Machine-learning estimates, not calculations

Compound, Theory, Remark, Work per unit area to separate the interface into two free surfaces [J m-2]
rhombohedral aluminum carbide (0001) on top of cubic boron arsenide (111)B, ML-estimated r2SCAN+rVV10, -, 1.9
hexagonal beryllium(10-10) on top of tetragonal bismuth oxytelluride (101), ML-estimated r2SCAN+rVV10, this method failed a lab check: work of separation, 1.13
tetragonal pentamolybdenum trisilicide (110) on top of fcc cobalt(100), ML-estimated r2SCAN+rVV10, -, 4.74
R-3m RbNdS2(10-14) on I-42d CuInTe2(110), ML-estimated r2SCAN+rVV10, -, 0.44
rhombohedral alumina(01-12) on top of rhombohedral gallium oxide (01-12), ML-estimated r2SCAN+rVV10, -, 3.77
P63/mmc Zr3Al3C5(0001) on F-43m AlSb(111)B, ML-estimated r2SCAN+rVV10, this method failed a lab check: work of separation, 1.72
cubic LaPd3(100) on top of rhombohedral RbTmS2(0001), ML-estimated r2SCAN+rVV10, this method failed a lab check: work of separation, 0.47
bcc molybdenum(100) on top of tetragonal lithium hydroxide (001), ML-estimated r2SCAN+rVV10, this method failed a lab check: work of separation, 1.01
P42/nmc HfO2(001) on I-42d SiO2(001), ML-estimated r2SCAN+rVV10, -, 3
L10 platinum manganese (001) on top of rhombohedral zirconium dichloride (0001), ML-estimated r2SCAN+rVV10, this method failed a lab check: work of separation, 0.42
delafossite PtCoO2(0001) on top of hexagonal cadmium(0001), ML-estimated r2SCAN+rVV10, -, 3.63
cubic cobalt aluminide (110) on top of zinc-blende beryllium telluride (111)B, ML-estimated r2SCAN+rVV10, this method failed a lab check: work of separation, 1.25